Surrogate-model predictions

Ca₄Sb₂O(001) on a tristrontium silicate (101) substrate; ML-r2SCAN+rVV10; work of separation: 1 J/m²
beryllium selenide (110) on a lead selenide (100) substrate; ML-r2SCAN+rVV10; work of separation: 0.28 J/m²
Cr₃C(001) on a ZrPtGe(001) substrate; ML-r2SCAN+rVV10; work of separation: 4.56 J/m²
I4/mcm CoSn2(110) on F-43m InSb(111)A; ML-r2SCAN+rVV10 (remark: this method failed a lab check: work of separation); work of separation: 1.51 J/m²